Estimates for ideal, clean interfaces

cubic NdSe(100) on top of orthorhombic PdGe(111) / ML-estimated r2SCAN+rVV10 / work of separation: 1.83 J/m²
Au(001) on an orthorhombic perovskite-structured CaZrO₃(001) substrate / ML-estimated r2SCAN+rVV10 (remark: this method failed a lab check: a work of adhesion's change between two substrates) / work of separation: 0.94 J/m²